These calculated values have been blurred a little, so none is exact

HfZrO4 (Pc), Al occupying one Hf site with one Ta atom in place of a host Hf atom as its nearest neighbour, an ordered alloy by approximate HSE06 (remark: some electrons of Al_Hf–Ta_Hf(-5) may be the host's own; Al_Hf–Ta_Hf(-5) may not be converged; some electrons of Ta_Hf(-4) may be the host's own) → equilibrium binding energy at the conduction band's bottom -0.33 eV
4H-SiC, Al_Si-H_i complex by approximate HSE06 → energy released by the reaction Al_Si(-1) + H_i(-1) → Al_Si–H_i(-2) -0.01 eV
monoclinic HfO2, Sr in place of one Hf atom beside a Lu_Hf substitution by approximate HSE06 (remark: the host may rearrange around Lu_Hf–Sr_Hf(0); the host may rearrange around Sr_Hf(+1)) → binding energy (positive if they attract) (Lu_Hf(-1) + Sr_Hf(+1) → Lu_Hf–Sr_Hf(0)) 1.03 eV